{"formula": "Pr₃Si₃Ge₃N₁₁", "sg": "P1", "xc": "ML-DFT-r2SCAN", "remark": "4f levels left out", "predicted slope of the minimum direct gap vs. ln(V/V0) [eV]": -2.26}
{"formula": "Mo₈BeCa₇O₃₂", "sg": "P1", "xc": "ML-DFT-r2SCAN", "predicted slope of the minimum direct gap vs. ln(V/V0) [eV]": 0.24}
{"formula": "V₂Te₃O₁₁", "sg": "P2₁/c", "xc": "ML-DFT-r2SCAN", "predicted slope of the minimum direct gap vs. ln(V/V0) [eV]": 1.83}
{"formula": "WMgS₄", "sg": "Pbcn", "xc": "ML-DFT-r2SCAN", "predicted slope of the minimum direct gap vs. ln(V/V0) [eV]": 1.36}
{"formula": "Cu2ZnGeSeS3", "sg": "I-42m", "xc": "ML-DFT-r2SCAN", "predicted slope of the minimum direct gap vs. ln(V/V0) [eV]": -3.89}
{"formula": "Ga₂GeTe", "sg": "I4̄2d", "xc": "ML-DFT-r2SCAN", "predicted slope of the minimum direct gap vs. ln(V/V0) [eV]": -7.04}
{"formula": "Co₃MnRb₄P₈O₂₈", "sg": "Pmm2", "xc": "ML-r2SCAN+U", "predicted slope of the minimum direct gap vs. ln(V/V0) [eV]": -0.32}
{"formula": "MnCdAu4F16", "sg": "Fmmm", "xc": "ML-DFT-r2SCAN", "predicted slope of the minimum direct gap vs. ln(V/V0) [eV]": 1.37}
{"formula": "FeK₂C₄O₄", "sg": "Fddd", "xc": "ML-DFT-r2SCAN", "predicted slope of the minimum direct gap vs. ln(V/V0) [eV]": -0.02}
{"formula": "VSi₂₃O₄₈", "sg": "P1", "xc": "ML-DFT-r2SCAN", "predicted slope of the minimum direct gap vs. ln(V/V0) [eV]": -0.01}
{"formula": "Sr2SiS4", "sg": "P21/m", "xc": "ML-r2SCAN+rVV10", "predicted slope of the minimum direct gap vs. ln(V/V0) [eV]": 1.22}
{"formula": "Li₂VO₆P", "sg": "P2₁/c", "xc": "ML-DFT-r2SCAN", "predicted slope of the minimum direct gap vs. ln(V/V0) [eV]": -0.62}